Estimates for ideal, clean interfaces

According to ML-r²SCAN+rVV10, the Ag₃Sn(100) [Pmmn]/CaO₂H₂(0001) [P-3m1] interface (remark: this method failed a lab check: work of separation) has a work of separation of 0.35 J/m².
According to ML-r²SCAN+rVV10, the GeTe(11-20) [R3m]/SnF₃(110) [Fm-3m] interface has a work of separation of 0.39 J/m².
According to ML-r²SCAN+rVV10, the Zr₂Si(101) [I4/mcm]/CuAl(11-2) [C2/m] interface has a work of separation of 3.52 J/m².
According to ML-r²SCAN+rVV10, the MoO₂(100) [P4₂/mnm]/ScB₁₂(110) [Fm-3m] interface has a work of separation of 2.65 J/m².
At the ML-r²SCAN+rVV10 level, the Ti₅Se₄(110) [I4/m]/HfB₂(10-11) [P6/mmm] interface shows a work of separation of 1.55 J/m².
According to ML-r²SCAN+rVV10, TiAl-terminated Ti₃AlC(001) covered by Sr(001) (remark: this method has passed no lab check, and failed one on pairs that react) has a work of separation of 1.32 J/m².
At the ML-r²SCAN+rVV10 level, the V₃Sb(100) [Pm-3n]/Ni(110) [Fm-3m] interface shows a work of separation of 4.61 J/m².
According to ML-r²SCAN+rVV10, the Ir₂Si(001) [Pnma]/LaNi₂(100) [Fd-3m] interface has a work of separation of 3.51 J/m².
At the ML-r²SCAN+rVV10 level, the AlTi₄N₃(0001) [P6₃/mmc]/Mo(111) [Im-3m] interface shows a work of separation of 4.37 J/m².
At the ML-r²SCAN+rVV10 level, Mg(0001) on Sc-ended ScB2(11−21) (aluminium diboride structure) (remark: this method has passed no lab check, and failed one on pairs that react) shows a work of separation of 1.42 J/m².
At the ML-r²SCAN+rVV10 level, the Pd₄Se(100) [P-42₁c]/ZrB₁₂(110) [Fm-3m] interface shows a work of separation of 3.94 J/m².
According to ML-r²SCAN+rVV10, P63/mmc C(0001) on Fddd TiGe2(001) has a work of separation of 0.5 J/m².
According to ML-r²SCAN+rVV10, the PtSe₂(0001) [P-3m1]/AlInN₂(010) [Pmc2₁] [wurtzite (10-10)] interface (remark: this method failed a lab check: work of separation) has a work of separation of 0.66 J/m².
According to ML-r²SCAN+rVV10, the CrSb(0001) [P6₃/mmc]/MoO₂(100) [P4₂/mnm] interface has a work of separation of 1.9 J/m².
According to ML-r²SCAN+rVV10, the Co(10-10) [P6₃/mmc]/CdCl₂(0001) [R-3m] interface (remark: this method failed a lab check: work of separation) has a work of separation of 0.51 J/m².
According to ML-r²SCAN+rVV10, the Si(111) [Fd-3m]/Sc₂O₂S(0001) [P6₃/mmc] interface has a work of separation of 0.98 J/m².
According to ML-r²SCAN+rVV10, the Ag(100) [Fm-3m]/HfSiS(001) [P4/nmm] interface has a work of separation of 0.84 J/m².
At the ML-r²SCAN+rVV10 level, P63/mmc Zr(10-11) on Pm-3m TiTc(111) shows a work of separation of 4.56 J/m².
According to ML-r²SCAN+rVV10, Pnna SnWO4(010) on Pna21 ZnGeN2(010) has a work of separation of 1.1 J/m².
At the ML-r²SCAN+rVV10 level, Fe(110) on V2C(110) (ζ-Fe2N structure) (remark: this method has passed no lab check, and failed one on pairs that react) shows a work of separation of 4.71 J/m².
According to ML-r²SCAN+rVV10, Pm-3m FeNi3(111) on Pm-3m ThRh3(111) has a work of separation of 3.75 J/m².
At the ML-r²SCAN+rVV10 level, Pm-3m LiTl(110) on P63/mmc Tc(10-11) shows a work of separation of 2.62 J/m².
At the ML-r²SCAN+rVV10 level, P63/mmc Pt2B(0001) on Fm-3m NdSb(100) shows a work of separation of 2.37 J/m².
At the ML-r²SCAN+rVV10 level, the ZrTe₂(0001) [P-3m1]/ScRh₃(111) [Pm-3m] interface shows a work of separation of 1.53 J/m².
According to ML-r²SCAN+rVV10, the PdHg(110) [P4/mmm]/GaSe(0001) [P-6m2] interface (remark: this method failed a lab check: work of separation) has a work of separation of 0.45 J/m².
According to ML-r²SCAN+rVV10, the ScPd₃(100) [Pm-3m]/Si(100) [Fd-3m] interface (remark: this method failed a lab check: work of separation) has a work of separation of 4.57 J/m².
According to ML-r²SCAN+rVV10, the CuS(0001) [P6₃/mmc]/Ti₂O₃(11-20) [R-3c] interface has a work of separation of 1.15 J/m².
According to ML-r²SCAN+rVV10, the Ag₃Sn(021) [Pmmn]/LiPd(10-11) [P-6m2] interface has a work of separation of 2.12 J/m².
At the ML-r²SCAN+rVV10 level, the TiC(100) [Fm-3m]/Hf₂S(0001) [P6₃/mmc] interface shows a work of separation of 3.78 J/m².
At the ML-r²SCAN+rVV10 level, the ScPd₃(110) [Pm-3m]/Tb(10-10) [P6₃/mmc] interface shows a work of separation of 3.68 J/m².
According to ML-r²SCAN+rVV10, the La(100) [Fm-3m]/YPt₃(100) [Pm-3m] interface has a work of separation of 4.28 J/m².
At the ML-r²SCAN+rVV10 level, the InSe(0001) [P-6m2]/AuBr(001) [P4₂/ncm] interface shows a work of separation of 0.18 J/m².